Machine-learning estimates, not calculations

Compound & Space group & Case & Theory & Remark & Result \\
\hline
monoclinic HfO2 & - & Cu at an interstitial site immediately neighbouring an interstitial Cu atom & ML-HSE06 & - & defect-pair binding energy for Cu_i(+2) + Cu_i(+2) → Cu_i–Cu_i(+4) -0.65 eV \\
crystalline InGaZnO4, with Ga and Zn ordered in rows & - & first-neighbour pair formed by a single W atom replacing In and one Cr atom in an interstitial position & ML-HSE06 & - & E_B (neutral) 0.65 eV \\
beta-Ga2O3 & - & Si on the Ga sublattice and the Hf_Ga substitutional defect on neighbouring sites & ML-estimated HSE06 & - & binding energy for Hf_Ga(+1) + Si_Ga(+1) → Hf_Ga–Si_Ga(+2) -0.28 eV \\
ZrO2 & - & I_O–V_O complex in the +1 charge state, monoclinic & ML-estimated r2SCAN & - & diffusion barrier 2.72 eV \\
SnO2 & P42/mnm & Y migration by the interstitial mechanism, rutile, charge +3 & surrogate HSE06 & - & kinetic barrier to long-range diffusion 0.86 eV \\
alpha-Al2O3 & R-3c & complex of tantalum on the aluminum site and a chlorine atom at an interstitial site & estimated HSE06 & - & pair binding energy at total charge +1 2.16 eV \\
hexagonal La2O3 & - & F on O's site next to interstitial Fe & ML-HSE06 & - & fixed-charge binding energy for F_O(-1) + Fe_i(-2) → F_O–Fe_i(-3) 0.6 eV \\
zinc-blende GaP & - & molybdenum on the gallium site next to substitutional tantalum on the gallium sublattice & ML-predicted HSE06 & shallow levels aren't counted & transition level above valence band (+1/0) 1.32 eV \\
zircon-type ZrSiO4 & - & In on Si's site next to interstitial Be & ML-estimated HSE06 & shallow levels aren't counted & ε(+1/-1) above the valence band maximum 5.27 eV \\
wurtzite GaN & P63mc & Ga atom at an interstitial site paired with an extra, interstitial Li atom & estimated HSE06 & shallow levels aren't counted & +4/+2 thermodynamic level below the CBM 1.66 eV \\
diamond cubic Si & Fd-3m & Na_i defect paired with one O atom in an interstitial position at nearest-neighbour distance & ML-HSE06 & - & binding energy (Fermi level at the valence band's top) 0.35 eV \\
wurtzite AlN & P63mc & complex of an interstitial Co atom and substitutional Y on the Al site at nearest-neighbour separation & ML-HSE06 & shallow levels aren't counted & (+3/+2) level measured from the valence band maximum 0.19 eV \\
bulk 2H-MoS2 & - & Cl_i interstitial beside substitutional Li on the Mo sublattice & estimated HSE06 & shallow levels aren't counted & thermodynamic charge transition level (0/-1) from the valence band 0.42 eV \\
argutite (GeO2) & - & Ag_Ge-K_i complex & ML-estimated HSE06 & shallow levels aren't counted & transition level above valence band (+1/0) 0.57 eV \\
beta-Si3N4 & - & lithium interstitial beside silicon at a nitrogen site & estimated HSE06 & - & binding energy for E_F pinned at mid-gap 0.43 eV \\
4H-SiC & P63mc & nearest-neighbor pair of H replacing a Si atom and Ge substituting for Si & surrogate HSE06 & - & binding energy (Fermi level at mid-gap) 0.19 eV \\
α-quartz SiO2 & P3221 & first-neighbour pair formed by substitutional Al on the Si site and Ca occupying one Si site & ML-estimated HSE06 & shallow levels aren't counted & transition level above valence band (-1/-2) 3.52 eV \\
zinc-blende CdTe & - & one Br atom in place of a host Te atom with the Te vacancy as its nearest neighbour & ML-predicted HSE06 & - & binding energy of the pair in charge state +1 0.28 eV \\
TiO2 & P42/mnm & indium migration by the interstitial mechanism, rutile, charge +1 & ML-estimated r2SCAN & - & activation energy for migration 1.19 eV \\
HfZrO4 & Pc & Al on Hf's site next to Sr on Hf's site, an ordered alloy & ML-HSE06 & - & binding energy evaluated at the host's own trapped hole's level 0.66 eV \\
zinc-blende GaAs & F-43m & Sb_Ga-Si_As complex & ML-predicted HSE06 & - & E_B (neutral) 2.27 eV \\
diamond (C) & - & Sb_C-Te_C complex & estimated HSE06 & - & fixed-charge binding energy (q = -1) -0.41 eV \\
TaC & Fm-3m & Si_C bound to a nearest-neighbour C vacancy, rock-salt & ML-predicted r2SCAN & - & migration enthalpy 4.07 eV \\
wurtzite ZnO & P63mc & complex of the Cr interstitial and Fe at a site normally held by Zn at nearest-neighbour separation & surrogate HSE06 & - & pair binding energy (Fe_Zn(+1) + Cr_i(+1) → Fe_Zn–Cr_i(+2)) 0.23 eV \\